Estimated by a model fitted to DFT

Formula & Theory & Remark & Interfacial work of separation [J m-2] \\
\hline
trigonal barium zincate (0001) covered by enargite Cu$_{3}$AsS$_{4}$ (110) & ML-estimated r2SCAN+rVV10 & - & 0.94 \\
orthorhombic magnesium germanium nitride (100) covered by Td-WTe$_{2}$ (001) & ML-estimated r2SCAN+rVV10 & this method failed a lab check: work of separation & 0.48 \\
tetragonal InPS$_{4}$ (100) covered by tetragonal magnesium fluoride (101) & ML-estimated r2SCAN+rVV10 & - & 0.22 \\
lead (001)/polar orthorhombic hafnia-structured zirconia (110) interface & ML-estimated r2SCAN+rVV10 & this method failed a lab check: a work of adhesion's change between two substrates & 0.59 \\
cubic zinc gallate (110) covered by tetragonal bismuth oxychloride (001) & ML-estimated r2SCAN+rVV10 & - & 0.33 \\
Fd-3m YRh2(111) on Fm-3m KCl(100) & ML-estimated r2SCAN+rVV10 & this method failed a lab check: work of separation & 0.73 \\
cubic silicon (110) covered by hexagonal lead iodide (0001) & ML-estimated r2SCAN+rVV10 & - & 0.25 \\
cubic xenon (100) covered by rhombohedral germanium telluride (11$\bar{2}$0) & ML-estimated r2SCAN+rVV10 & - & 0.18 \\
hexagonal LaZn$_{5}$ (0001) covered by orthorhombic ruthenium diboride (100) & ML-estimated r2SCAN+rVV10 & - & 3.11 \\
orthorhombic Nb$_{5}$B$_{6}$ (010) covered by hexagonal cobalt (10$\bar{1}$1) & ML-estimated r2SCAN+rVV10 & - & 4.59 \\
tetragonal Ba$_{2}$ZnN$_{2}$ (001) covered by tetragonal barium molybdate (001) & ML-estimated r2SCAN+rVV10 & - & 0.79 \\
trigonal platinum diselenide (0001) covered by hexagonal tungsten carbide (10$\bar{1}$0) & ML-estimated r2SCAN+rVV10 & - & 0.6 \\
tetragonal FeNi (100) covered by δ-NbN (100) & ML-estimated r2SCAN+rVV10 & - & 2.51 \\
P63/mmc Ti2AlC(0001) on Fm-3m HfB12(110) & ML-estimated r2SCAN+rVV10 & - & 5.58 \\
Sb(0001) on C(001) (diamond structure) & ML-estimated r2SCAN+rVV10 & this method failed its lab check & 0.6 \\
B2 VTc (111) covered by orthorhombic yttrium monosilicide (001) & ML-estimated r2SCAN+rVV10 & - & 3.34 \\
Fm-3m LaSb(100) on P63/mmc Ti3Al(10-10) & ML-estimated r2SCAN+rVV10 & - & 2.21 \\
cubic lanthanum hexaboride (111) covered by bcc molybdenum (110) & ML-estimated r2SCAN+rVV10 & - & 3.51 \\
hexagonal tungsten mononitride (10$\bar{1}$2) covered by fcc silver (110) & ML-estimated r2SCAN+rVV10 & - & 2.62 \\
cubic zinc sulfide (110) covered by orthorhombic Ir$_{2}$Si (100) & ML-estimated r2SCAN+rVV10 & this method failed a lab check: work of separation & 1.84 \\
PbFCl-type barium hydride chloride (001) covered by cubic gallium antimonide (100) & ML-estimated r2SCAN+rVV10 & - & 0.43 \\
tetragonal TaMoN (001) covered by fcc palladium (100) & ML-estimated r2SCAN+rVV10 & - & 2.9 \\
zirconium (0001)/Hf-terminated strontium hafnate (101) interface & ML-estimated r2SCAN+rVV10 & this method failed a lab check: a work of adhesion's change between two substrates & 1.99 \\
cubic Ca$_{3}$BiN (110) covered by hexagonal tungsten mononitride (0001) & ML-estimated r2SCAN+rVV10 & this method failed a lab check: work of separation & 2.48 \\